Formula, Method, VBO (film relative to the substrate) [eV]
InAs(110) (F-43m)/Si2N2O(110) (Cmc2_1) heterointerface, ML-r2SCAN+rVV10 with HSE06 band edges, 1.81